All values below are estimates from a machine-learned model of what the named method would give, not calculations or measurements. Some random noise has been added.

The table lists the estimated r2SCAN bulk-to-interface transfer energy (dopant energy at the best interface site minus that in the semiconductor) for the amorphous Al2Hf2O7/Si(001) interface with one Zn atom in an interstitial position (remark: an idealized interface; a learned potential made the glass) as about -1.00 eV.
Checked the estimated r2SCAN dopant segregation energy for interstitial Ti sitting between the amorphous Al2O3 film and the Si(001) surface (remark: an idealized interface; a learned potential made the glass) and got -0.8 eV.
For the H interstitial placed at the Hf (hcp)-on-Ge(110) interface (remark: an idealized interface), estimated r2SCAN gives the energy of segregation (dopant at the optimal interface site minus dopant in the semiconductor) as -1.79 eV.
Note on the Mn_i defect located at the Si(001)/YCu5 boundary (remark: an idealized interface): interface segregation energy with estimated r2SCAN is about -1.8 eV.
Q: What is the estimated r2SCAN interface segregation energy for Pt3Sn (relaxed from COD 1523555) on Si(001) with one As atom in place of a host Si atom at the interface (remark: an idealized interface)? A: about -1.00 eV.
Estimated dopant segregation energy for Ga at a site normally held by Si at the interface of YCu5 on Si(001) (remark: an idealized interface) (estimated r2SCAN): -0.60 eV.
As for the Cl interstitial at the plane of contact between YZn and Si(110) (remark: an idealized interface), the energy of segregation (dopant at the optimal interface site minus dopant in the semiconductor) with estimated r2SCAN comes out at about -4.8 eV.
Estimated r2SCAN | interstitial Cl at the interface that Si(001) forms with Ga (remark: an idealized interface) | solute segregation energy (energy with the dopant at its preferred interface site less that with it in the semiconductor) | -4.5 eV
System: S on the Si sublattice at the interface that Si(110) forms with LaGe (relaxed from COD 7222537) (remark: an idealized interface); functional: estimated r2SCAN; segregation energy: -3.5 eV.
If you need the best-site segregation energy for Sb on a host lattice site at the plane of contact between HfGe2 and Si(001) (remark: an idealized interface), estimated r2SCAN gives -0.9 eV.
Applied to the Pd interstitial at the junction of Ru and SiGe(110) (remark: an idealized interface), estimated r2SCAN gives the dopant segregation energy as -1.9 eV.
For N on the Si sublattice at the boundary between Si(111) and a film of TiCu2Al (remark: an idealized interface), we find the estimated r2SCAN best-site segregation energy (interface minus semiconductor interior) to be -3.2 eV.
If you need the interface segregation energy (lowest-energy interface site minus semiconductor bulk site) for Mo3Ga on Si(110) with substitutional Se at the interface (remark: an idealized interface), estimated r2SCAN gives about -2.6 eV.
In estimated r2SCAN, the interface segregation energy (lowest-energy interface site minus semiconductor bulk site) associated with one S atom in an interstitial position located at the Si(001)/Er boundary (remark: an idealized interface) is -6.7 eV.
When Li at an interstitial site at the YRh2 (relaxed from COD 1537870)/SiGe(001) interface (remark: an idealized interface) is treated with estimated r2SCAN, the dopant segregation energy (best interface site relative to the semiconductor interior, negative if the interface is preferred) is -0.4 eV.
